Within ML-DFT-r2SCAN, LaZnSi [P63/mmc, #194] is found to have a reflectance at the dip of 41.4 %.